| Formula | Method | Remark | Φ_Bn [eV] |
|---|---|---|---|
| interface between hafnium and aluminum nitride (10-10) | ML-r²SCAN with HSE06 band edges | this method failed a lab check | 2.48 |
| ScZn on GaSb(001) | ML-r²SCAN with HSE06 band edges | this method failed a lab check | 0.21 |
| interface between molybdenum and H-terminated diamond(110) | ML-r²SCAN with HSE06 band edges | this method failed a lab check | 4.78 |
| interface between Hf5Ga3 and aluminum arsenide (001) | ML-r²SCAN with HSE06 band edges | this method failed a lab check | 0.72 |
| interface between palladium monosilicide and F-terminated diamond(110) | ML-r²SCAN with HSE06 band edges | this method failed a lab check | 0.88 |
| interface between Cu3Se2 and 4H-SiC(000-1) | ML-r²SCAN with HSE06 band edges | this method failed a lab check | 1.78 |
| interface between BaGe6 and zinc oxide (0001) | ML-r²SCAN with HSE06 band edges | this method failed a lab check | -0.90 |
| interface between TiCu and 6H-SiC(0001) | ML-r²SCAN with HSE06 band edges | this method failed a lab check | 0.94 |
| interface between cobalt arsenide and silicon(111) | ML-r²SCAN with HSE06 band edges | this method failed a lab check | 0.51 |
| Cd on GaN(000-1) | ML-r²SCAN with HSE06 band edges | this method failed a lab check | 2.14 |
| VNi2 on Ge(111) | ML-r²SCAN with HSE06 band edges | this method failed a lab check | 0.60 |
| interface between pentamagnesium digallide and aluminum nitride (000-1) | ML-r²SCAN with HSE06 band edges | this method failed a lab check | 1.84 |
| interface between HfW2 and 4H-SiC(0001) | ML-r²SCAN with HSE06 band edges | this method failed a lab check | 1.12 |
| interface between Ca3Au and gallium arsenide (100) | ML-r²SCAN with HSE06 band edges | this method failed a lab check | 0.20 |
| Pt3Sn on ZnTe(001) | ML-r²SCAN with HSE06 band edges | this method failed a lab check | 1.24 |
| interface between VNi2Ga and indium arsenide (100) | ML-r²SCAN with HSE06 band edges | this method failed a lab check | -0.47 |
| ScGa2 on Ga2AsSb(001) | ML-r²SCAN with HSE06 band edges | this method failed a lab check | -0.04 |
| interface between palladium silicide and gallium arsenide (100) | ML-r²SCAN with HSE06 band edges | this method failed a lab check | 0.75 |
| BaSi6 on β-Ga2O3(001) | ML-r²SCAN with HSE06 band edges | this method failed a lab check | -0.21 |
| ZrRu on β-Ga2O3(-201) | ML-r²SCAN with HSE06 band edges | this method failed a lab check | -0.20 |
| interface between indium triphosphide and zinc oxide (10-10) | ML-r²SCAN with HSE06 band edges | this method failed a lab check | -0.04 |
| interface between NbNi3 and gallium nitride (0001) | ML-r²SCAN with HSE06 band edges | this method failed a lab check | 1.04 |
| interface between LaPd5 and Cd2SeTe(110) | ML-r²SCAN with HSE06 band edges | this method failed a lab check | -0.22 |
| interface between Sc3CoC4 and InAlP2(110) | ML-r²SCAN with HSE06 band edges | this method failed a lab check | 0.87 |